Estimates, from a fitted model

Columns: ML-estimated melting temperature [kelvin]; ML-estimated Debye temperature [K]; ML-estimated CTE [10⁻⁶/K]
LuBr3 = 1227, 136, 22.3
K2 Li1 Sb1 = 958, 204, 31.8
LiTeCN [Pnma] = 561, 170, 23.4
C2 N3 O2 P1 = 332, 234, 22.5
Pt1 Zn2 = 1234, 266, 13.1
Ba1 Co1 Dy2 Li2 S6 = 1508, 294, 14.3
Pb2 Rb1 = 764, 111, 32.8
Zn11Fe = 841, 302, 22.8
hexagonal Ba1 Ni5 [P6/mmm, hexagonal] = 1489, 320, 13.5
ZnPb2F6 = 982, 244, 18.6
B1 La1 = 1716, 297, 7.4
Eu1 Rh1 = 1422, 179, 15.4
Pb<sub>0.91</sub>Ag<sub>0.09</sub>Se = 1145, 160, 19.5
PIC = 465, 128, 25.3
Se2 Te1 = 628, 160, 27.3
Fe1 Zr1 = 1805, 391, 7.7